Values estimated by a neural network for materials that may not exist (not calculations)

At the ML-r2SCAN+rVV10 level, Fm-3m Cu(111) on P63/mcm Nb5N6(10-10) (remark: this method failed a lab check) shows an ideal work of separation (W_sep) of 2.94 J/m^2. According to ML-r2SCAN+rVV10, SnTe(111) (Fm-3m) deposited on BaSnO3(110) (Pm-3m) (remark: this method failed a lab check) has an ideal work of separation (W_sep) of 0.76 J/m^2. At the ML-r2SCAN+rVV10 level, Ir(100) (Fm-3m) deposited on Pr2O3(0001) (P-3m1) (remark: this method failed a lab check) shows an ideal work of separation (W_sep) of 1.69 J/m^2. According to ML-r2SCAN+rVV10, P-3m1 CaCd2P2(0001) on P4/nmm PrOI(001) (remark: this method failed a lab check) has an ideal work of separation (W_sep) of 0.30 J/m^2. At the ML-r2SCAN+rVV10 level, LaGa2(10-11) (P6/mmm) deposited on Si2CN4(100) (Aea2) (remark: this method failed a lab check) shows an ideal work of separation (W_sep) of 1.45 J/m^2. According to ML-r2SCAN+rVV10, RbCl(110) (Fm-3m) deposited on CuGaSe2(101) (I-42d) (remark: this method failed a lab check) has an ideal work of separation (W_sep) of 0.36 J/m^2. According to ML-r2SCAN+rVV10, Ru(10-10) (P63/mmc) deposited on Ag2ZnSnS4(001) (I-42m) (remark: this method failed a lab check) has an ideal work of separation (W_sep) of 2.33 J/m^2. At the ML-r2SCAN+rVV10 level, P63/mmc AgAlO2(10-10) on Fm-3m PbTe(110) (remark: this method failed a lab check) shows an ideal work of separation (W_sep) of 0.52 J/m^2. According to ML-r2SCAN+rVV10, ZrO2(100) (P42/nmc) deposited on MoSe2(0001) (P63/mmc) (remark: this method failed a lab check) has an ideal work of separation (W_sep) of 0.49 J/m^2. According to ML-r2SCAN+rVV10, Pnma BaCl2(100) on R-3c AlF3(10-11) (remark: this method failed a lab check) has an ideal work of separation (W_sep) of 1.08 J/m^2. At the ML-r2SCAN+rVV10 level, NbSe2(0001) (P63/mmc) deposited on FePd(100) (P4/mmm) (remark: this method failed a lab check) shows an ideal work of separation (W_sep) of 1.93 J/m^2. According to ML-r2SCAN+rVV10, OsSi(100) (P213) deposited on Ru(0001) (P63/mmc), fit 3 (remark: this method failed a lab check) has an ideal work of separation (W_sep) of 4.75 J/m^2. According to ML-r2SCAN+rVV10, Co2Si(001) (Pnma) deposited on K3OI(100) (Pm-3m) (remark: this method failed a lab check) has an ideal work of separation (W_sep) of 1.75 J/m^2. According to ML-r2SCAN+rVV10, Fd-3m ZnGa2O4(111) on Fd-3m Ge(111) (remark: this method failed a lab check) has an ideal work of separation (W_sep) of 2.11 J/m^2. According to ML-r2SCAN+rVV10, SrMoO4(112) (I41/a) deposited on Y2O3(110) (Ia-3) (remark: this method failed a lab check) has an ideal work of separation (W_sep) of 1.21 J/m^2. At the ML-r2SCAN+rVV10 level, BP(110) (F-43m) deposited on MgWO4(010) (P2/c) (remark: this method failed a lab check) shows an ideal work of separation (W_sep) of 0.46 J/m^2. At the ML-r2SCAN+rVV10 level, BaO(100) (Fm-3m) deposited on Y3GaO6(110) (Cmc21) (remark: this method failed a lab check) shows an ideal work of separation (W_sep) of 1.07 J/m^2. According to ML-r2SCAN+rVV10, Fdd2 Sr3As4(110) on P-43m Cu3NbSe4(100) (remark: this method failed a lab check) has an ideal work of separation (W_sep) of 0.92 J/m^2. According to ML-r2SCAN+rVV10, ZnSb(100) (Pbca) deposited on ZrGeTe4(010) (Cmc21) (remark: this method failed a lab check) has an ideal work of separation (W_sep) of 0.26 J/m^2. According to ML-r2SCAN+rVV10, K(110) (Im-3m) deposited on GaAs(111)B (F-43m) (remark: this method failed a lab check) has an ideal work of separation (W_sep) of 1.11 J/m^2. At the ML-r2SCAN+rVV10 level, PdAs2(100) (Pa-3) deposited on Tl(10-11) (P63/mmc), fit 4 (remark: this method failed a lab check) shows an ideal work of separation (W_sep) of 1.18 J/m^2. At the ML-r2SCAN+rVV10 level, Ir(100) (Fm-3m) deposited on MoN(10-10) (P63mc) (remark: this method failed a lab check) shows an ideal work of separation (W_sep) of 4.61 J/m^2. According to ML-r2SCAN+rVV10, RbTbS2(10-14) (R-3m) deposited on CaWO4(101) (I41/a) (remark: this method failed a lab check) has an ideal work of separation (W_sep) of 0.74 J/m^2. According to ML-r2SCAN+rVV10, Ac(111) (Fm-3m) deposited on Cu3Ge(100) (Pmmn) (remark: this method failed a lab check) has an ideal work of separation (W_sep) of 2.35 J/m^2. According to ML-r2SCAN+rVV10, RbHoSe2(0001) (R-3m) deposited on Si3Ge(210) (P-4m2) [diamond structure (310)] (remark: this method failed a lab check) has an ideal work of separation (W_sep) of 0.38 J/m^2. According to ML-r2SCAN+rVV10, Si(110) (Fd-3m) deposited on Cr5B3(101) (I4/mcm) (remark: this method failed a lab check) has an ideal work of separation (W_sep) of 4.03 J/m^2. According to ML-r2SCAN+rVV10, R-3c Ga2O3(0001) on Fm-3m SrSe(100) (remark: this method failed a lab check) has an ideal work of separation (W_sep) of 1.16 J/m^2. At the ML-r2SCAN+rVV10 level, I41md NbP(001) on F-43m AlP(110), fit 2 (remark: this method failed a lab check) shows an ideal work of separation (W_sep) of 2.86 J/m^2. According to ML-r2SCAN+rVV10, ZnO(0001)A (P63mc) deposited on TlI(001) (Cmcm) (remark: this method failed a lab check) has an ideal work of separation (W_sep) of 0.97 J/m^2. According to ML-r2SCAN+rVV10, Fm-3m Ni(100) on Fd-3m Ge(100) (remark: this method failed a lab check) has an ideal work of separation (W_sep) of 3.36 J/m^2. According to ML-r2SCAN+rVV10, MnF2(110) (P42/mnm) deposited on Ge(100) (Fd-3m) (remark: this method failed a lab check) has an ideal work of separation (W_sep) of 0.75 J/m^2. According to ML-r2SCAN+rVV10, Pm-3m CsPbBr3(100) on Pbcn MgNb2O6(100) (remark: this method failed a lab check) has an ideal work of separation (W_sep) of 0.99 J/m^2.